ML estimates (not calculations):

| Crystal | Symmetry | Case | Method | Remark | Result |
|---|---|---|---|---|---|
| tetragonal CrFe₃Co₁₈Sn₃Pb₃ | P4/mmm, No. 123 | - | ML-r2SCAN meta-GGA | - | plasma frequency 3.40 eV |
| In₀.₈₇₅Ga₀.₁₂₅As/In₀.₅Ga₀.₅As₀.₈₇₅Sb₀.₁₂₅ heterojunction, coherently strained to (001)-oriented InP | - | - | ML-HSE06+SOC | this method failed a lab check | hole barrier from the first layer into the second -0.06 eV |
| amorphous As-S-Ge (32 at.% S and 26 at.% Ge, balance As) | - | - | ML-r²SCAN with HSE06's shift | a learned potential made the glass; this method failed a lab check | estimated Tauc gap 1.12 eV |
| ML MoTe₂/VTe₂ | - | - | ML-r²SCAN+rVV10 | - | unrelaxed work of separation 0.31 J/m² |
| Ag₂SiS₃(001)/Ru(0001) | - | - | ML-r²SCAN+rVV10 | this method failed a lab check | work of separation 1.83 J/m² |
| tetragonal ScMg₂Hf (100) | P4mm, No. 99 | - | ML-r2SCAN meta-GGA | - | work function 3.37 eV |
| cubic Mg₂Sc₆CdO₁₂ | Fd3̄m, No. 227 | - | ML-HSE06 hybrid DFT | - | estimated band gap 5.26 eV |
| Al₀.₆₂₅Ga₀.₃₇₅As₀.₁₂₅Sb₀.₈₇₅/AlAs₀.₁₈₇₅Sb₀.₈₁₂₅ heterojunction, coherently strained to (001)-oriented GaSb | - | - | ML-HSE06+SOC | this method failed a lab check | electron barrier from the first layer into the second -0.07 eV |
| NdGa₂(101̄2)/ThOTe(001) | - | - | ML-r²SCAN+rVV10 | this method failed a lab check | work of separation 1.08 J/m² |
| rhombohedral TiV₂MoO₆ | R3, No. 146 | V/Ti site exchange, charge: 0 | ML-r2SCAN meta-GGA | - | energy to exchange two nearby atoms 0.50 eV |
| orthorhombic BaCaCdAs₂ (100) | Cmc2₁, No. 36 | from the bulk band edges | ML-HSE06 hybrid DFT | - | ionization potential 3.84 eV |
| tetragonal LiYbO₂ (lithium ytterbium oxide) | I4₁/amd, No. 141 | - | ML-r²SCAN and PBEsol+U | - | electronic permittivity 4.21 |